Crystal	Symmetry	Functional	Frequency of the strongest IR mode [cm^-1]
YFe6O10	C2/c, monoclinic	ML-r²SCAN and HSE06	370
CaCr2Se7	P21, monoclinic	ML-r²SCAN	265
PdCrTaO6	P42nm	ML-PBEsol+U	558
Na6CuNd4O10	P-1, triclinic	ML-r²SCAN and HSE06	284
GeScInSe3	Cmcm, orthorhombic	ML-r²SCAN+rVV10 and r²SCAN	146
RaLaZnRuO6	Cm, monoclinic	ML-r²SCAN	410
EuTaO4	P2/c, monoclinic	ML-r²SCAN and HSE06	552
Cu2ZnSiCl2S2	Fmm2, orthorhombic	ML-r²SCAN	431
PrYO3	Pnma, orthorhombic	ML-r²SCAN	329
Cu2MgSnS4	Pmn21, orthorhombic	ML-r²SCAN and PBEsol+U	332
SrGeB2Se6	C2/c	ML-r²SCAN	594
La2CaSnO6	P21/c, monoclinic	ML-r²SCAN	345
Sr3Ca3TlCu4O10	P21/c	ML-r²SCAN and HSE06	408
YPd2O4	C2/c, monoclinic	ML-PBEsol+U	536
Na2LiBiPbS4	P3m1, trigonal	ML-r²SCAN	149
LiCdVO4	Cmcm, orthorhombic	ML-r²SCAN	769
CaCN2	R-3, rhombohedral	ML-r²SCAN	2153
Sr2LaCo2BiO8	R3, rhombohedral	ML-r²SCAN+U and PBEsol+U	372
BaAu2GeRb3S	P1, triclinic	ML-r²SCAN+rVV10 and r²SCAN	242
Ra2SrNpO6	P21/c, monoclinic	ML-r²SCAN+U and HSE06	527
Zn(C2O4)(OH)2	C2/c, monoclinic	ML-r²SCAN	3384
Ag5(PO4)Se	P4/nmm, tetragonal	ML-r²SCAN	1018
Li2CoAlF7	P-1, triclinic	ML-r²SCAN+U and HSE06	551
K6TlF12	R-3, rhombohedral	ML-r²SCAN and HSE06	364
MgZn2F6	P21/c, monoclinic	ML-r²SCAN	426
La2AgP2O	C2/m, monoclinic	ML-r²SCAN	267
Zn2TeS	P-4m2, tetragonal	ML-r²SCAN	233
MgH4C4O6	P-1, triclinic	ML-r²SCAN	3179
MgZn8P2Se6	Imm2, orthorhombic	ML-r²SCAN	283
Na2S2O7	P-1	ML-r²SCAN	1129
AcTaO4	C2/c, monoclinic	ML-r²SCAN	531
ScGaO3	R-3, rhombohedral	ML-r²SCAN and HSE06	406